# Surrogate-model predictions for materials that may not exist

ML-r²SCAN+rVV10 run on amorphous silicon calcium oxynitride (Ca/(Si+Ca) = 0.21, N/(N+O) = 0.1) (remark: a learned potential made the glass) finished: Young's modulus = 78 GPa
ML-r²SCAN and r²SCAN+rVV10 run on CaSb3O4Br3 (I4mm) finished: electronic dielectric constant = 5.78
ML-r2SCAN run on amorphous SiO2/HfO2 with an oxide layer of 75% Y and 25% Yb (remark: a learned potential made the glass; this method failed a lab check; the HfO2 is largely crystalline) finished: threshold voltage shift ΔV_th = -0.365 V
ML-r2SCAN run on cubic KBa7Sc4Bi4O24 (P-43m), neutral O vacancy (VO), O-rich finished: E_f = 0.03 eV
ML-r²SCAN+rVV10 run on Pb(001)/Hf-ended SrHfO3(101) interface (remark: this method failed a lab check) finished: W_sep = 0.58 J/m2
ML-r2SCAN run on tetragonal TiNbCu2Sn4 intermetallic (P4mm), Sn and Ti on each other's sites, charge: 0 finished: energy cost of swapping two nearby atoms = 1.85 eV
ML-r²SCAN with HSE06 band edges run on tetragonal Ac2ReO5 (actinium rhenium oxide) (I4/m), Zr on the Ac site (ZrAc), in the growth that favours it most (remark: further charges may be stable) finished: energy of defect formation with the Fermi level at the gap centre = 1.15 eV
ML-r²SCAN+rVV10 run on hexagonal La5In3 intermetallic (P6_3/mcm) (remark: without LO-TO splitting) finished: highest-frequency Γ mode without LO–TO splitting = 136 cm⁻¹
ML-r2SCAN run on tetragonal Na5Zn5Ga3Au4 intermetallic (I4/m) finished: Drude plasma energy ħΩ_p = 4.14 eV
ML-r²SCAN+rVV10 run on Rh(001) on Ta2C(01−11) (anti-CdI2 structure) (remark: this method failed a lab check) finished: W_sep = 5.19 J/m2
ML-r²SCAN+rVV10 run on HfSiS/1L Bi2Te3 junction finished: energy per unit area to separate the interface into unrelaxed slabs = 0.30 J/m2
ML-HSE06 + spin-orbit coupling run on Al0.125Ga0.875As/GaAs on GaP(001) (remark: this method failed a lab check) finished: VBO (Al0.125Ga0.875As relative to GaAs) = -0.08 eV
ML-r²SCAN+rVV10 run on amorphous Ga40Zn26Si24Sn10 oxide (remark: a learned potential made the glass) finished: energy of formation = -2.14 eV/atom
ML-r²SCAN+rVV10 with HSE06 band edges run on Rb3AuO(110) grown on GaP(110) finished: VBO (Rb3AuO relative to GaP) = 1.08 eV
ML-HSE06 + spin-orbit coupling run on In0.0625Al0.1875Ga0.75As–In0.3125Al0.6875As0.9375P0.0625 heterointerface (substrate: AlP0.6875Sb0.3125(001)) (remark: this method failed a lab check) finished: VBO (In0.0625Al0.1875Ga0.75As relative to In0.3125Al0.6875As0.9375P0.0625) = 0.21 eV
ML-r2SCAN run on monoclinic LuYSi2O7 (C2) finished: hole effective mass = 3.3 m0
ML-r²SCAN+U run on rhombohedral CoAlO3 (cobalt aluminum oxide) (R-3) finished: CBM effective mass = 3.0 m0
ML-r2SCAN run on cubic Mg2PuSn intermetallic (Fm-3m), neutral Pu vacancy (VPu), Pu-rich finished: E_f = 1.30 eV
ML-r2SCAN run on (Nb,P)O_x-inserted amorphous SiO2/HfO2 (inserted cations: 50% Nb, 50% P) (remark: a learned potential made the glass; this method failed a lab check; the HfO2 is largely crystalline) finished: threshold voltage shift ΔV_th = -0.383 V
ML-r2SCAN run on Pr3InC (Pm-3m), (210) surface finished: work function φ = 2.71 eV
ML-HSE06 run on triclinic Na5Cu2Sb5H4O8 (P-1), Cu self-interstitial (Cu_i) (remark: further charges may be stable) finished: charge-state transition level (1+/0) referenced to the VBM = 1.35 eV
ML-r²SCAN and HSE06 run on monoclinic Zn2Sc2Hf4O13 (zinc scandium hafnium oxide) (P2_1/m) finished: static ε_r = 17.7
ML-r2SCAN run on hexagonal Ta5Ti5As6C2 (P6_3/mcm), (0001) facet finished: surface formation energy = 1.75 J/m2
ML-r2SCAN run on Zr3B4 (Immm) finished: average linear thermal expansion coefficient at room temperature = 5.6 10⁻⁶/K
ML-r2SCAN run on monoclinic Cs2Pd(TeO3)2 (C2/m) finished: CBM effective mass = 1.62 m0
ML-r2SCAN run on NaCaP (F-43m), (100) surface finished: valence band maximum below the vacuum level = 3.30 eV
ML-r²SCAN+D3 run on a-Se0.38Sb0.37As0.16S0.09 (remark: a learned potential made the glass) finished: predicted gap without tail states = 1.34 eV
ML-r2SCAN run on BaTa2O4 (Pbcm) (remark: without LO-TO splitting) finished: highest-frequency Γ mode without LO–TO splitting = 703 cm⁻¹
ML-HSE06 run on monoclinic Rb2Cs2PuS4 (rubidium cesium plutonium sulfide) (C2/m) finished: predicted energy band gap = 1.72 eV
ML-r²SCAN with HSE06's shift run on amorphous zinc niobium oxynitride (Nb/(Zn+Nb) = 0.37, N/(N+O) = 0.28) (remark: a learned potential made the glass; this method failed a lab check) finished: predicted E_g (Tauc) = 3.20 eV
ML-r²SCAN+rVV10 run on Mo(110)/YAlO3(001) interface (remark: this method failed a lab check) finished: W_sep = 1.98 J/m2
ML-r2SCAN run on Nb2In18Mo5O47 (P21) finished: electronic dielectric constant = 5.00